Surrogate-model predictions

With estimated r²SCAN+rVV10, we obtain for I4₁/amd ThCl₄(001) with an I4/mmm Cs₂HgO₂(001) overlayer a work of separation of 0.27 J m-2.
Calculations on Pnma LaGaO₃(100) with a Pnma CaTiO₃(100) overlayer with estimated r²SCAN+rVV10 yield a work of separation of 2.83 J m-2.
Calculations on P6₃/mmc ScTe(101̄1) with a P6̄m2 MoC(101̄0) overlayer with estimated r²SCAN+rVV10 yield a work of separation of 3.06 J m-2.
With estimated r²SCAN+rVV10, we obtain for C2/m Ni₃Sn₄(001) with a P4/mbm V₃B₂(100) overlayer a work of separation of 3.83 J m-2.
Calculations on Ag(111) bonded to Sn-ended Zr₂SnC(0001) (211 MAX structure) with estimated r²SCAN+rVV10 (remark: this method has passed no lab check, and failed one on pairs that react) yield a work of separation of 1.97 J m-2.
Calculations on Fm3̄m ScAs(100) with a P6₃/mcm Ti₅Si₃(101̄0) overlayer with estimated r²SCAN+rVV10 yield a work of separation of 2.55 J m-2.
Calculations on P4₂/nmc Zn₃P₂(001) with a Fm3̄m Cu(100) overlayer with estimated r²SCAN+rVV10 (remark: this method failed a lab check: work of separation) yield a work of separation of 1.74 J m-2.
With estimated r²SCAN+rVV10, we obtain for R32 Ni3S2(10-11) on F-43m InP(110) (remark: this method failed a lab check: work of separation) a work of separation of 1.1 J m-2.
With estimated r²SCAN+rVV10, we obtain for P4̄m2 CdZnTe₂(100) [zincblende (110)] with a Fm3̄m NdTe(100) overlayer (remark: this method failed a lab check: work of separation) a work of separation of 0.67 J m-2.
With estimated r²SCAN+rVV10, we obtain for P6₃/mmc Hf₃Al₃C₅(0001) with a P6/mmm AlB₂(0001) overlayer a work of separation of 3.12 J m-2.
With estimated r²SCAN+rVV10, we obtain for Fm-3m ThN(111) on F-43m SiC(110) (remark: this method failed a lab check: work of separation) a work of separation of 3.65 J m-2.
With estimated r²SCAN+rVV10, we obtain for Pm3̄m ScF₃(100) with an Im3̄m Na(110) overlayer (remark: this method failed a lab check: work of separation) a work of separation of 0.63 J m-2.
With estimated r²SCAN+rVV10, we obtain for R3̄m KLaTe₂(101̄4) with a P6₃/mmc Co(101̄1) overlayer (remark: this method failed a lab check: work of separation) a work of separation of 1.4 J m-2.
Calculations on P6/mmm SrPd₅(101̄0) with a Fd3̄m TiW(100) [bcc (100)] overlayer with estimated r²SCAN+rVV10 yield a work of separation of 4.76 J m-2.
Calculations on C2/c Bi₂Ti₄O₁₁(100) with a C2/m CoGe(100) overlayer with estimated r²SCAN+rVV10 (remark: this method failed a lab check: work of separation) yield a work of separation of 0.51 J m-2.
Calculations on I41/amd WB(001) on I4/mcm Hf2Si(001) with estimated r²SCAN+rVV10 yield a work of separation of 4.73 J m-2.
With estimated r²SCAN+rVV10, we obtain for Ce(111) bonded to GaPO₄(011̄2) (berlinite structure) (remark: this method failed a lab check: a work of adhesion's change between two substrates) a work of separation of 2.27 J m-2.
Calculations on P4₂/nmc ZrO₂(100) with a P6₃/mmc Tm(101̄0) overlayer with estimated r²SCAN+rVV10 (remark: this method failed a lab check: work of separation) yield a work of separation of 2.11 J m-2.
With estimated r²SCAN+rVV10, we obtain for P3₁21 GeO₂(101̄1) with a Pnma NiGe(001) overlayer (remark: this method failed a lab check: work of separation) a work of separation of 1.54 J m-2.
With estimated r²SCAN+rVV10, we obtain for Fm3̄m Fe₃Al(110) with a Pm3̄m ScPt(110) overlayer a work of separation of 3.22 J m-2.
With estimated r²SCAN+rVV10, we obtain for P4₂/mnm TaO₂(101) with a P6₃/mmc Ti(0001) overlayer a work of separation of 3.71 J m-2.
Calculations on Cu3Au(111) on Ti-ended TiB2(0001) (aluminium diboride structure) with estimated r²SCAN+rVV10 (remark: this method has passed no lab check, and failed one on pairs that react) yield a work of separation of 4.24 J m-2.
Calculations on Pnma LaYO₃(001) with a P6₃/mmc NiAs(101̄0) overlayer with estimated r²SCAN+rVV10 (remark: this method failed a lab check: work of separation) yield a work of separation of 1.06 J m-2.
With estimated r²SCAN+rVV10, we obtain for P63/mmc La(0001) on P-3m1 BaMg2As2(0001) (remark: this method failed a lab check: work of separation) a work of separation of 1.32 J m-2.
Calculations on Pnma Sr₂Sn(100) with a Fm3̄m Rb₂O(100) overlayer with estimated r²SCAN+rVV10 yield a work of separation of 1.02 J m-2.
With estimated r²SCAN+rVV10, we obtain for Pnma BiCuS₂(001) with a Pm3̄m LaMg(100) overlayer (remark: this method failed a lab check: work of separation) a work of separation of 3.36 J m-2.
With estimated r²SCAN+rVV10, we obtain for P6₃/mmc Cr₂AlC(0001) with a Fm3̄m Pd(110) overlayer a work of separation of 4.99 J m-2.
With estimated r²SCAN+rVV10, we obtain for P6₃/mmc VP(101̄0) with a Pm3̄m HfRu(110) overlayer a work of separation of 3.52 J m-2.
Calculations on Sb(0001) bonded to Ta₂Si(112) (CuAl2 structure) with estimated r²SCAN+rVV10 (remark: this method has passed no lab check, and failed one on pairs that react) yield a work of separation of 1.58 J m-2.
With estimated r²SCAN+rVV10, we obtain for Fm3̄m K₂PtCl₆(111) with a Fm3̄m Pt(100) overlayer (remark: this method failed a lab check: work of separation) a work of separation of 0.88 J m-2.
Calculations on Hf(0001) bonded to Si₃N₄(101̄0) (β-silicon nitride structure) with estimated r²SCAN+rVV10 (remark: this method failed its lab check) yield a work of separation of 3.27 J m-2.
With estimated r²SCAN+rVV10, we obtain for Fm3̄m NaI(100) with a Fm3̄m CaF₂(111) overlayer a work of separation of 0.24 J m-2.